Neural-network predictions (not calculations).

With ML-r²SCAN with HSE06 band edges, we obtain for Ni on La's site in La2Si2O7 in C2/m (in the growth that favours it most) (remark: further charges may be stable) a formation energy for EF in the middle of the band gap of 1.14 eV.
With ML-r²SCAN with HSE06 band edges, we obtain for Co on In's site in SrCa2InS4 in I-42m (in the growth that favours it most) (remark: further charges may be stable) a formation energy for EF in the middle of the band gap of 0.14 eV.
With an ML model of the study of a defect (r²SCAN, against HSE06's band edges), we obtain for interstitial H in CaAl2SiN4 in I-42m (remark: further charges may be stable) an energy of formation of the defect with the Fermi energy at the gap centre, in the growth limit that favours it of 1.20 eV.
Calculations on a Te vacancy defect (Vac(Te)) in monoclinic ordered AgTe0.5Se0.5S in Cc (in the growth that favours it most) with ML-r²SCAN with HSE06 band edges (remark: further charges may be stable) yield a formation energy for EF in the middle of the band gap of 1.09 eV.
With ML-r²SCAN+rVV10 with HSE06 band edges, we obtain for a F-for-O substitution (F(O)) in orthorhombic TeO2 in Pbca (in the growth that favours it most) (remark: further charges may be stable) a formation energy for EF in the middle of the band gap of 0.24 eV.
With an ML model of the study of a defect (r²SCAN, against HSE06's band edges), we obtain for a H interstitial defect (H(i)) in orthorhombic ordered In0.5GaAl0.5O3 in Pbca (remark: further charges may be stable) an energy of formation of the defect with the Fermi energy at the gap centre, in the growth limit that favours it of 0.04 eV.
Calculations on a P-for-S substitution (P(S)) in orthorhombic AlZn2LiS4 in Pmn21 with an ML model of the study of a defect (r²SCAN, against HSE06's band edges) (remark: further charges may be stable) yield an energy of formation of the defect with the Fermi energy at the gap centre, in the growth limit that favours it of 0.99 eV.
Calculations on a Te vacancy defect (Vac(Te)) in trigonal ordered MgTe0.8S0.2 in P3m1 (in the growth that favours it most) with ML-r²SCAN+rVV10 with HSE06 band edges (remark: further charges may be stable) yield a formation energy for EF in the middle of the band gap of 1.25 eV.
Calculations on a Cu interstitial defect (Cu(i)) in orthorhombic Dy2Se2S in Immm with an ML model of the study of a defect (r²SCAN, against HSE06's band edges) (remark: further charges may be stable) yield an energy of formation of the defect with the Fermi energy at the gap centre, in the growth limit that favours it of 0.01 eV.
With ML-r²SCAN with HSE06 band edges, we obtain for an Al-for-Mg substitution (Al(Mg)) in monoclinic MgSrP3O2N5 in P21/c (in the growth that favours it most) (remark: further charges may be stable) a formation energy for EF in the middle of the band gap of 1.08 eV.
With an ML model of the study of a defect (r²SCAN, against HSE06's band edges), we obtain for Cr on Sc's site in YSc3O6 in Ia-3 (remark: further charges may be stable) an energy of formation of the defect with the Fermi energy at the gap centre, in the growth limit that favours it of 0.69 eV.
Calculations on a Co interstitial defect (Co(i)) in cubic Sc4C3 in I-43d (in the growth that favours it most) with ML-r²SCAN with HSE06 band edges (remark: further charges may be stable) yield a formation energy for EF in the middle of the band gap of 3.80 eV.